Estimates from a network trained on simulations for materials that may not exist

* Co₂SiNi₅Pt (space group P4/nmm): ML-DFT-r2SCAN estimated band gap 0.0 eV